| Formula | Space group | Case | Method | Remark | (0/+) CTL above the VBM [eV] |
|---|---|---|---|---|---|
| orthorhombic barium copper scandium sulfide BaCuScS$_3$ | No. 63 | As$_{S}$ center | ML-r²SCAN with HSE06 band edges | further charges may be stable | 0.15 |
| orthorhombic germanium dioxide (GeO$_2$) | No. 60 | Cu$_{i}$ center | ML-HSE | further charges may be stable | 4.13 |
| trigonal barium manganese uranium sulfide Ba$_3$MnU$_2$S$_9$ | No. 164 | La$_{Mn}$ center | ML-r²SCAN+rVV10 with HSE06 band edges | further charges may be stable | 1.43 |
| hexagonal Ba$_3$BO$_3$P | No. 194 | Si$_{B}$ center | ML-HSE | further charges may be stable | 0.67 |
| tetragonal barium tin phosphide BaSn$_2$P$_2$ | No. 105 | Se$_{P}$ center | ML-r²SCAN with HSE06 band edges | further charges may be stable | 1.14 |
| tetragonal strontium calcium oxide Sr$_4$CaO$_5$ | No. 87 | Pt$_{O}$ center | ML-r²SCAN with HSE06 band edges | further charges may be stable | 2.11 |
| triclinic scandium gallium oxide ScGa$_3$O$_6$ | No. 2 | Ga$_{i}$ center | ML-r²SCAN with HSE06 band edges | further charges may be stable | 4.63 |
| monoclinic magnesium pyrophosphate (Mg$_2$P$_2$O$_7$) | No. 12 | N$_{O}$ center | ML-HSE | further charges may be stable | 0.29 |
| orthorhombic Cu$_4$Zn$_2$V$_2$PN$_9$ | No. 36 | Va$_{N}$ center | ML-HSE | further charges may be stable | 1.18 |
| triclinic zinc vanadium sulfide Zn$_4$VS$_5$ | No. 1 | Va$_{S}$ center | ML-r²SCAN+rVV10 with HSE06 band edges | further charges may be stable | 0.83 |
| triclinic Mn$_6$Zn$_2$Sb$_{16}$O$_{33}$ | No. 1 | C$_{O}$ center | ML-HSE | further charges may be stable | 0.87 |
| Pb3Tb14Se24 | C2 | Cs on Se's site | ML-HSE | further charges may be stable; 4f levels left out | 1.85 |
| orthorhombic SbO$_5$As | No. 19 | Fe$_{Sb}$ center | ML-r²SCAN with HSE06 band edges | further charges may be stable | 0.93 |
| cubic yttrium oxide (Y$_2$O$_3$) | No. 206 | Vac$_{Y}$ center | ML-DD-RSH-CAM | further charges may be stable | 2.07 |
| rhombohedral lithium thioindate (LiInS$_2$) | No. 166 | I$_{S}$ center | ML-HSE | further charges may be stable | 2.63 |
| cubic zinc beryllium selenide Zn$_3$BeSe$_4$ | No. 215 | Se$_{Zn}$ center | ML-HSE | further charges may be stable | 0.66 |
| TeMo4SeS12 | C2/m | interstitial Mo | ML-r²SCAN+rVV10 with HSE06 band edges | further charges may be stable | 0.77 |
| orthorhombic lithium tantalum nitride LiTaN$_2$ | No. 68 | Vac$_{Ta}$ center | ML-r²SCAN with HSE06 band edges | further charges may be stable | 1.03 |
| monoclinic gallium tantalate (GaTaO$_4$) | No. 13 | Zn$_{Ga}$ center | ML-DD-RSH-CAM | further charges may be stable | 1.19 |
| monoclinic Be$_2$Ge$_2$As$_3$P | No. 5 | Vac$_{Ge}$ center | ML-r²SCAN with HSE06 band edges | further charges may be stable | 0.13 |
| cubic cobalt gallium oxide Co$_3$Ga$_3$O$_8$ | No. 212 | Ga$_{O}$ center | ML-r²SCAN with HSE06 band edges | further charges may be stable | 2.34 |
| orthorhombic barium gallium oxide BaGa$_4$O$_7$ | No. 62 | O$_{i}$ center | ML-DD-RSH-CAM | further charges may be stable | 2.88 |
| Ag2ZnSnS4 | I-42m | Ni on Sn's site | ML-HSE | further charges may be stable | 0.01 |
| tetragonal Ga$_2$MgGeN$_4$ | No. 121 | Al$_{N}$ center | ML-HSE | further charges may be stable | 2.43 |
| MgCdSn2As4 | I-4 | In on Cd's site | ML-r²SCAN+rVV10 with HSE06 band edges | further charges may be stable | 0.82 |
| hexagonal boron nitride (BN) | No. 186 | H$_{i}$ center | ML-r²SCAN with HSE06 band edges | further charges may be stable | 3.69 |
| tetragonal CaNa$_2$GeO$_4$ | No. 82 | Ca$_{Na}$ center | ML-r²SCAN with HSE06 band edges | further charges may be stable | 4.96 |
| orthorhombic tetraarsenic trisulfide (As$_4$S$_3$) | No. 62 | C$_{i}$ center | ML-HSE | further charges may be stable | 0.91 |
| Hg2BeTe3 | Cmc21 | I on Te's site | ML-r²SCAN+rVV10 with HSE06 band edges | further charges may be stable | 1.16 |
| orthorhombic Al$_{25}$Te$_9$As$_{15}$Se$_6$ | No. 33 | Te$_{As}$ center | ML-r²SCAN with HSE06 band edges | further charges may be stable | 1.90 |
| orthorhombic strontium calcium oxide Sr$_3$Ca$_2$O$_5$ | No. 71 | Vac$_{O}$ center | ML-DD-RSH-CAM | further charges may be stable | 4.93 |
| monoclinic Ho$_3$NTe$_3$ | No. 14 | Te$_{N}$ center | ML-HSE | further charges may be stable; 4f levels left out | 1.58 |